Values estimated by a neural network for possibly hypothetical materials:

Calculations on C₁₉H₁₅FeNO₃ [P1̄] with ML-r²SCAN yield a mean lattice thermal conductivity with one isotope of each element at 300 K by the Boltzmann equation in r2SCAN of 1.7 W/(m K).